Output of a DFT surrogate (not simulated directly).

ML-r²SCAN with HSE06 band edges predicts that Ni3Ge on InAs(001) (remark: this method failed a lab check) has an electron barrier of -0.31 eV.
ML-r²SCAN predicts that Mo5TaAc2Li5Se11 (P1, triclinic) has an energy of formation of -1.18 eV/atom.
ML-r²SCAN gives the (100) surface plane of sinhalite (AlMgBO4) (from the bulk band edges) an ionization energy of 5.43 eV.
ML-r²SCAN predicts that PbBa2 (Fm-3m, cubic) has a bulk modulus of 19.3 GPa.